Machine-learning estimates, not calculations

When a hexagonal MoS₂(0001)/cubic SrZrO₃(110) stack is calculated with ML-r2SCAN+rVV10, the work of separation is 0.38 J m⁻². We ran ML-r2SCAN+rVV10 on a tetragonal Nb₅Ge₃(110)/WC-type ZrTe(10-10) stack and found that its work of separation is 1.42 J m⁻². When a pyrite-type PtAs₂(100)/cubic MgRh₂O₄(100) stack is calculated with ML-r2SCAN+rVV10, the work of separation is 2.18 J m⁻². When a monoclinic Pt₅Se₄(001)/MAX-phase V₂GaC(0001) stack is calculated with ML-r2SCAN+rVV10, the work of separation is 3.38 J m⁻². We ran ML-r2SCAN+rVV10 on a monoclinic Te₂O₅(100)/orthorhombic PtF₄(010) stack and found that its work of separation is 0.91 J m⁻². We ran ML-r2SCAN+rVV10 on a tetragonal Mo₅Si₃(100)/monoclinic TaTe₂(20-1) stack and found that its work of separation is 1.38 J m⁻². We ran ML-r2SCAN+rVV10 on P63/mmc Be(0001) on I4/mmm Sr2TiO4(001) (remark: this method failed a lab check: work of separation) and found that its work of separation is 1.31 J m⁻². When P63/mmc Ho(10-10) on Pm-3m NbIr3(100) is calculated with ML-r2SCAN+rVV10, the work of separation is 4.98 J m⁻².